Every entry in this file is a machine-learned estimate of what the listed functional would return, not a calculated or measured result. Some random noise has been added.

The predicted binding energy (positive if they attract) (between neutral defects) for the Naᵢ–Y_Zn pair in zinc telluride (ZnTe) (F4̄3m), using ML-HSE06, is about 0.7 eV.
Estimated dopant segregation energy for one selenium atom in place of a host Ge atom at the interface of BaSi on Ge(111) (remark: an idealized interface) (ML-r²SCAN): -4.4 eV.
For boron at an interstitial site bound to a vacant site bordered by four Te in substitutional positions in diamond cubic Si (Fd-3m) (remark: all defects neutral), we find the ML-HSE06 interstitial-to-cluster binding energy to be about 1.1 eV.
Within the ML-HSE06 approximation, the E_bind (> 0 is attractive) for neutral pair from neutral constituents for F on Te's site next to interstitial N in ZnTe (F-43m) takes the value 2.20 eV.
Within the ML-HSE06 approximation, the capture energy (drop in energy on adding one neutral interstitial to the neutral cluster) for diamond cubic Si (Fd-3m) containing interstitial oxygen attached to a vacancy decorated with three Se on adjacent substitutional sites takes the value 0.9 eV.
Within ML-HSE06, the incremental binding energy (separate cluster and interstitial minus the combined complex, all neutral) for the complex formed when niobium at an interstitial site joins a complex of one vacancy and four In on adjoining lattice sites in diamond cubic Si (Fd-3m) comes to 0.8 eV.
The entry for Pd on Ge's site next to interstitial B in zinc-blende SiGe (F-43m, an ordered alloy) records the ML-HSE06 binding energy (positive if they attract) (between neutral defects) as 3.1 eV.
ML-r²SCAN | the hydrogen interstitial at the interface that Si(001) forms with Sc3Si5 (AlB2 type with ordered vacancies) (remark: an idealized interface) | best-site segregation energy | -1.5 eV
With ML-r²SCAN, the relaxed separation work for Fe(110)/PdCoO2(01-12) with an amount of oxygen equivalent to 3/4 ML between film and substrate (remark: not checked against measurements) is 0.6 J/m2.
Turning to the interface between Cu(111) and IrO2(101) containing zirconium at 1/3 monolayer coverage (remark: this method has passed no lab check, and failed one on pairs that react), the ML-r²SCAN+rVV10 work of separation after relaxation amounts to 1.3 J/m2.
With the ML-HSE06 functional, the pair binding energy for a defect pair in single-layer MoSe2 with an added hydrogen atom on top of the layer next to arsenic on the Mo sublattice (remark: all defects neutral) works out to 1.3 eV.
System: a single carbon atom replacing Si sitting between the Zr5Ge3 film and the Si(001) surface (remark: an idealized interface); functional: ML-r²SCAN; best-site segregation energy (interface minus semiconductor interior): -1.0 eV.
The short answer is that the ML-HSE06 E_bind for neutral pair from neutral constituents (positive if bound) for In-site Ge complexed with P-site Si (Ge_In–Si_P) in indium phosphide is 1.7 eV.
